Machine-learning estimates, not calculations

1. ZnSe in F-43m, substitutional S on the Se sublattice diffusing with a Se vacancy carrying total charge +1, zinc-blende: surrogate r2SCAN migration barrier 1.9 eV
2. SiC in F-43m, interstitial P diffusion, 3C, charge -1: ML-estimated r2SCAN migration barrier 1.58 eV
3. AlN in P63mc, migration of the vanadium interstitial, wurtzite, q=+1: surrogate r2SCAN migration barrier 2.41 eV
4. θ-Al2O3, Re interstitial, q = 0: ML-r2SCAN long-range migration barrier 0.61 eV
5. Si2N2O in Cmc21, migration of interstitial carbon, orthorhombic, charge -2: ML-estimated r2SCAN migration energy 1.26 eV
6. GeO2 in P3121, C_i carrying total charge +4, α-quartz: ML-estimated r2SCAN hopping barrier for long-range diffusion 1.2 eV
7. HfO2 in P21/c, Ru in interstitial configuration with charge +2, monoclinic: estimated r2SCAN long-range migration barrier 3.64 eV
8. SnO2 in P42/mnm, -3 state of W on Sn moving with a neighbouring V_Sn, rutile: surrogate r2SCAN migration energy 3.76 eV